Estimates, from a fitted model

# ML-estimated mean atomic volume [Å³]; ML-estimated thermal conductivity [W m⁻¹ K⁻¹]
V4Cu3Se8: 18.4 1.73
YO0.62F0.38IrS2: 17.3 3.17
BaMn0.15Ca0.85P2H2O8 (P2_1/c): 12.1 1.84
Fe6I7: 28 1.57
K2Zn2C6N6S6O3: 21 1.71
TlNa2N2O: 16.1 1.73
K6Ho21Te33.92Se0.08Cl (C2/m): 34 1.02
CuH10C6S5Br2N8: 13.4 2.12
InAg2Gd2: 24 11.7
CsPO4 (I4_1/a): 19.4 1.28
Pt3(PbS)2: 21 2.21
FeGe4S3 (Immm): 18.2 2.25
RbYSi2O6: 14.9 2.44
HoNiAl: 18.0 16.0
Al4BaSrO8: 13.9 2.46
Pb4RhMg: 24 12.6
LiNaO: 11.0 6.3
RbAs2H5O6: 13.0 1.26
RuMn4Mg: 14.0 6.4
YAgSe2: 25 1.00
TiZr3C4: 12.5 30.9
CrCo8S8: 14.3 3.31
SnMgPt2: 16.5 50
MoRb2H2O3F4: 15.5 0.87
InFe: 17.5 9.9
Rh2Ag9C3N3F6O2: 14.8 0.61
EuHSeO5: 12.5 2.74
Cr2TbNa3S6: 19.3 1.55
KO5SiTa: 14.0 2.36
CuS2Se2H6: 15.1 1.50
Ge3SeI3Cl: 31 0.483
YbCa2SbO6: 12.8 3.58